| Formula | Space group | System | Method | Defect formation energy [eV] |
|---|---|---|---|---|
| orthorhombic SnGa | Pna2₁ | neutral vacant Ga site, Ga-rich regime | ML-r²SCAN | 0.94 |
| tetragonal TiO(NO₃)₂ (titanyl nitrate) | I-4 | neutral vacant O site, O-rich regime | ML-r²SCAN+rVV10 | 0.71 |
| triclinic Ni₂Mo₃Se₄ | P-1 | neutral vacant Ni site, Ni-rich regime | ML-r²SCAN | 0.68 |
| cubic BFe₃Sb₄ | P-43m | neutral vacant B site, B-rich regime | ML-r²SCAN+rVV10 | 0.30 |
| triclinic Y₂Os₃ScSi₄ | P1 | neutral vacant Y site, Y-rich regime | ML-r²SCAN | 4.57 |
| V3Pt | Pm-3n | neutral V vacancy, V-rich | ML-r²SCAN | 2.66 |
| orthorhombic ordered Co₂Se₂.₅S₀.₅ | Pmmn | neutral vacant Co site, Co-rich regime | ML-r²SCAN | 1.06 |
| trigonal RaAs₂O₆ | P-31m | neutral vacant O site, O-rich regime | ML-HSE | 3.93 |
| orthorhombic Cs₂ZnH₄ | Pnma | neutral vacant Zn site, Zn-rich regime | ML-r²SCAN | 1.86 |
| tetragonal LaZnSi₃ | I4mm | neutral vacant La site, La-rich regime | ML-r²SCAN | 3.32 |
| trigonal AlSiSe₃ | P-31m | neutral vacant Se site, Se-rich regime | ML-r²SCAN+rVV10 | 2.45 |
| monoclinic YTa₃O₉ | P2₁ | neutral vacant O site, O-rich regime | ML-r²SCAN | 6.06 |
| cubic Mg₃AsN | Pm-3m | neutral vacant N site, N-rich regime | ML-r²SCAN | 4.27 |
| cubic BaMnO₃ (barium manganite) | Pm-3m | neutral vacant Ba site, Ba-rich regime | ML-r²SCAN | 9.22 |
| tetragonal Sc₁₁Ir₁₀ | I4/mmm | neutral vacant Ir site, Ir-rich regime | ML-r²SCAN | 1.26 |
| orthorhombic PrY₇O₁₂ | I2₁2₁2₁ | neutral vacant O site, O-rich regime | ML-r²SCAN | 6.90 |
| orthorhombic Cs₃WH₇ | Fmm2 | neutral vacant H site, H-rich regime | ML-r²SCAN | 1.02 |
| MnCrVS4 | Cm | neutral S vacancy, S-rich | ML-r²SCAN | 2.64 |
| hexagonal ZnBe₄SnO₇ | P6₃mc | neutral vacant O site, O-rich regime | ML-r²SCAN+rVV10 | 5.46 |
| monoclinic Cu₆ZnGa₃ | P2₁/m | neutral vacant Cu site, Cu-rich regime | ML-r²SCAN | 0.14 |
| orthorhombic Cu₂Fe₆Al | Fmmm | neutral vacant Al site, Al-rich regime | ML-r²SCAN | 2.39 |
| rhombohedral Y₂(CN₂)₃ (yttrium carbodiimide) | R-3c | neutral vacant Y site, Y-rich regime | ML-r²SCAN | 12.21 |
| orthorhombic Sr₂YGaS₅ | Cmc2₁ | neutral vacant Sr site, Sr-rich regime | ML-r²SCAN | 7.51 |
| tetragonal RuTeO₄ | I4₁md | neutral vacant Te site, Te-rich regime | ML-r²SCAN | 2.48 |